Surrogate-model predictions

crystal  symmetry  system  theory  remark  result
cubic scandium(III) oxide  Ia-3  pair made of a rhenium substitutional on scandium and a zinc substitutional on scandium  ML-HSE  shallow levels aren't counted  E(+2/+3) - E_VBM 0.33 eV
ferroelectric orthorhombic hafnium dioxide  -  pair made of a scandium substitutional on hafnium and an interstitial sodium atom  ML-estimated HSE  shallow levels aren't counted  E_CBM - E(0/+1) 5.58 eV
monoclinic zirconium oxide  P21/c  pair made of a nitrogen substitutional on oxygen and an interstitial copper atom  estimated HSE  -  complex binding energy ((N_O-Cu_i)^0 from N_O^-1 + Cu_i^+1, positive means attraction) 0.72 eV
α-quartz silicon dioxide  -  pair made of a sodium substitutional on silicon and an interstitial lithium atom  ML-HSE  -  complex binding energy ((Na_Si-Li_i)^0 from Na_Si^-1 + Li_i^+1, positive means attraction) 2.25 eV
CaF2  Fm-3m  As migration by the interstitial mechanism, fluorite-type, charge +3  ML-predicted r²SCAN  -  migration barrier 2 eV
wurtzite zinc(II) oxide  P63mc  pair made of a germanium substitutional on zinc and an yttrium substitutional on zinc  estimated HSE  -  complex binding energy ((Ge_Zn-Y_Zn)^+3 from Ge_Zn^+2 + Y_Zn^+1, positive means attraction) -0.82 eV
c-boron nitride  -  pair made of a carbon substitutional on nitrogen and an indium substitutional on boron  surrogate HSE  shallow levels aren't counted  E(+1/+2) - E_VBM 0.2 eV
rutile GeO2  P42/mnm  Ta on Ge's site next to W on Ge's site  ML-predicted HSE  -  complex binding energy (neutral defects, positive means attraction) 0.42 eV
cubic cadmium(II) telluride  -  pair made of a hafnium substitutional on cadmium and a sulfur substitutional on tellurium  estimated HSE  -  complex binding energy (EF at midgap, positive means attraction) 0.01 eV
wurtzite gallium(III) nitride  -  pair made of a gallium self-interstitial and a gallium self-interstitial  surrogate HSE  -  complex binding energy (neutral defects, positive means attraction) 1.37 eV
zircon (ZrSiO4)  -  pair made of a hafnium substitutional on zirconium and an interstitial iron atom  surrogate HSE  shallow levels aren't counted  E(−1/0) - E_VBM 5.91 eV
titanium mononitride  Fm-3m  V_N-mediated Lu_N diffusion, rock-salt  ML-r²SCAN  -  migration barrier 3.75 eV
molybdenum(IV) sulfide  P63/mmc  In_i diffusion, bulk 2H, charge state +3  estimated r²SCAN  -  migration barrier 1.33 eV
WS2  P63/mmc  Ge migration by the interstitial mechanism, bulk 2H, charge +1  ML-HSE  -  migration barrier 1.05 eV
SiC  F-43m  Lu migration by the interstitial mechanism, 3C, charge +3  ML-predicted HSE  -  migration barrier 2.81 eV
c-elemental silicon  -  pair made of a substitutional potassium atom and an interstitial iron atom  ML-HSE  -  complex binding energy (neutral defects, positive means attraction) 1.37 eV
magnesia  Fm-3m  pair made of an iron substitutional on magnesium and an interstitial potassium atom  ML-HSE  -  complex binding energy ((Fe_Mg-K_i)^+2 from Fe_Mg^+1 + K_i^+1, positive means attraction) -0.35 eV
CuAu-I ordered InGaAs2  P-4m2  Ag on Ga's site next to B on Ga's site, an ordered alloy  ML-estimated HSE  -  complex binding energy (EF at the CBM, positive means attraction) 0.08 eV
titania  P42/mnm  Ni_i diffusion, rutile, charge state +3  ML-predicted r²SCAN  -  migration barrier 0.78 eV
α-stannous oxide  P4/nmm  pair made of a manganese substitutional on tin and an interstitial manganese atom  surrogate HSE  -  complex binding energy (EF at the CBM, positive means attraction) 0.99 eV
2H-tungsten(IV) selenide  -  pair made of an interstitial nickel atom and an interstitial vanadium atom  ML-estimated HSE  shallow levels aren't counted  E(+1/+2) - E_VBM 0.74 eV
zincblende gallium(III) arsenide  F-43m  pair made of an iodine substitutional on arsenic and a tantalum substitutional on gallium  estimated HSE  -  complex binding energy ((I_As-Ta_Ga)^0 from I_As^0 + Ta_Ga^0, positive means attraction) 0.65 eV
rutile SnO2  P42/mnm  Sb on Sn's site next to Sr on Sn's site  estimated HSE  -  complex binding energy ((Sb_Sn-Sr_Sn)^+1 from Sb_Sn^+1 + Sr_Sn^0, positive means attraction) 0.35 eV
theta-aluminium oxide  C2/m  pair made of a lithium substitutional on aluminum and an aluminum-site vacancy  estimated HSE  -  complex binding energy (neutral defects, positive means attraction) 1.05 eV
zinc-blende InP  F-43m  interstitial Be next to interstitial H  ML-HSE  -  complex binding energy ((Be_i-H_i)^+1 from Be_i^+2 + H_i^-1, positive means attraction) 1.8 eV
beta-trisilicon tetranitride  P63/m  pair made of a gallium substitutional on nitrogen and a nitrogen-site vacancy  ML-HSE  -  complex binding energy ((Ga_N-V_N)^-1 from Ga_N^0 + V_N^-1, positive means attraction) 2.17 eV
beta-gallia  -  pair made of an arsenic substitutional on gallium and a rhenium substitutional on gallium  surrogate HSE  -  complex binding energy ((As_Ga-Re_Ga)^+2 from As_Ga^+1 + Re_Ga^+1, positive means attraction) 0.02 eV
zincblende gallium(III) antimonide  F-43m  pair made of a carbon substitutional on antimony and antisite gallium on the antimony sublattice  surrogate HSE  shallow levels aren't counted  E(−3/−2) - E_VBM 0.46 eV
diamond-cubic Ge  Fd-3m  B on Ge's site next to interstitial F  estimated HSE  shallow levels aren't counted  E(−2/0) - E_VBM 0.58 eV
hafnium orthosilicate  I41/amd  pair made of an aluminum substitutional on hafnium and a rhenium substitutional on silicon  ML-HSE  -  complex binding energy (neutral defects, positive means attraction) 4.32 eV
hafnium zirconate  Pc  Lu_i diffusion, ordered ferroelectric, charge state +1  ML-predicted r²SCAN  -  migration barrier 2 eV